# Predictions of a model fitted to DFT for possibly hypothetical materials (not calculations)

[ML-r2SCAN] Pd3NiCa3 [C2/m]: ħω_p,min = 2.41 eV
[ML-r2SCAN] CuTi14W [P4/mmm]: ħω_p,min = 2.46 eV
[ML-r2SCAN] CuRh4Mg5 [P3m1]: ħω_p,min = 4.10 eV
[ML-r2SCAN] Ta2Tm2C3 [C2/m]: ħω_p,min = 2.55 eV
[ML-r2SCAN] Ir5Cu4Ni [P4/mmm]: ħω_p,min = 4.06 eV
[ML-r2SCAN] MgLa8As2 [C2/m]: ħω_p,min = 1.86 eV
[ML-r2SCAN] SnCoTi [Pnma]: ħω_p,min = 1.55 eV
[ML-r2SCAN] Ir2Pd4Mg3 [P-3m1]: ħω_p,min = 3.19 eV
[ML-r2SCAN] PtCo14Fe [Amm2]: ħω_p,min = 5.37 eV
[ML-r2SCAN] Cu2Ga3Zr [P4mm]: ħω_p,min = 3.50 eV
[ML-r2SCAN] CaCd2Zn2 [I4/mmm]: ħω_p,min = 6.71 eV
[ML-r2SCAN] CaRh2Ta [Amm2]: ħω_p,min = 2.98 eV
[ML-r2SCAN] Ca2PdGa [P21/m]: ħω_p,min = 2.57 eV
[ML-r2SCAN] In3Pd4La [R-3m]: ħω_p,min = 3.84 eV
[ML-r2SCAN] Pd6Cu5Au [Cmmm]: ħω_p,min = 5.41 eV
[ML-r2SCAN] Y3BSe2 [Immm]: ħω_p,min = 1.48 eV